None of the values below was calculated or measured; each is a machine-learned estimate of what the named method would yield. Some random noise has been added.

The predicted best-site segregation energy for interstitial Sc placed at the Tl-on-Ge(110) interface (remark: an idealized interface), using surrogate r2SCAN, is -2.0 eV.
In the case of P occupying one Si site at the Au2Ga/Si(001) interface (remark: an idealized interface), the segregation energy (best interface site versus semiconductor bulk, negative values favour pile-up) from surrogate r2SCAN is about -0.9 eV.
Within surrogate r2SCAN, the interface segregation energy (lowest-energy interface site minus semiconductor bulk site) for an interface between TaC and Ge(001) containing S occupying one Ge site (remark: an idealized interface) comes to -2.6 eV.
With exchange and correlation described by surrogate r2SCAN, the interfacial dopant segregation energy for one Ga atom in place of a host Si atom at the plane of contact between NiGe and SiGe(110) (remark: an idealized interface) is -0.5 eV.
The value we adopt for the surrogate r2SCAN bulk-to-interface transfer energy (dopant energy at the best interface site minus that in the semiconductor) of GdSi on SiGe(001) with the Bi_Si substitutional defect at the interface (remark: an idealized interface) is -2.6 eV.
The segregation energy (energy change on moving the dopant from inside the semiconductor to its most stable interface site) for Be on the Si sublattice at an interface site in the Nb3Sn/Si(110) stack (remark: an idealized interface), according to surrogate r2SCAN, is -2.34 eV.
Question: For WSi2 on SiGe(001) with an extra Ru atom between lattice sites at the interface (remark: an idealized interface), what is the interface segregation energy in surrogate r2SCAN? Answer: -2.42 eV.
Surrogate r2SCAN puts the segregation energy (energy change on moving the dopant from inside the semiconductor to its most stable interface site) for interstitial Na at the interface between Y and Si(110) (remark: an idealized interface) at -2.7 eV.
Our surrogate r2SCAN estimate of the segregation energy per atom (most stable interface position minus a position inside the semiconductor) for a single Cr interstitial at the plane of contact between La2Ni3 and Si(110) (remark: an idealized interface) is about -1.3 eV.
In the surrogate r2SCAN description of Sb on the Si sublattice at the interface of Si(001) with an overlayer of Cu (fcc) (remark: an idealized interface), the segregation energy (minimum dopant energy over interface sites minus its energy within the semiconductor) is -0.7 eV.
With the surrogate r2SCAN functional, the solute segregation energy (energy with the dopant at its preferred interface site less that with it in the semiconductor) for the Co_i defect sitting between the amorphous Sc2O3 film and the Si3Ge(001) surface (remark: an idealized interface; a learned potential made the glass) works out to about -0.1 eV.
In this work, the minimum segregation energy (interface minus semiconductor interior, at the most favourable site) for a single Al atom replacing Si located at the SiGe(001)/La5Si3 boundary (remark: an idealized interface) at the surrogate r2SCAN level is -0.9 eV.
For one Al atom in place of a host Si atom located at the Si(111)/TiPt3 boundary (remark: an idealized interface), we find the surrogate r2SCAN bulk-to-interface segregation energy to be -1.9 eV.
The surrogate r2SCAN result for the dopant segregation energy of interstitial Sc located at the SiGe(001)/ScGa2 boundary (remark: an idealized interface) is -2.0 eV.
For an interstitial Ag atom at the SiGe3(001) face beneath a layer of amorphous Y0.9Hf0.1O1.55 (remark: an idealized interface; a learned potential made the glass), the segregation energy (minimum dopant energy over interface sites minus its energy within the semiconductor) expected from surrogate r2SCAN is about -1.7 eV.
What does surrogate r2SCAN give for the solute segregation energy (energy with the dopant at its preferred interface site less that with it in the semiconductor) of Ti3Cu4 on Si(110) with a single O interstitial at the interface (remark: an idealized interface)? about -2.1 eV.
We report the surrogate r2SCAN solute segregation energy (energy with the dopant at its preferred interface site less that with it in the semiconductor) for substitutional Mg on the Si site at the interface of Si(111) with an overlayer of Fe3Si (remark: an idealized interface) as -2.3 eV.
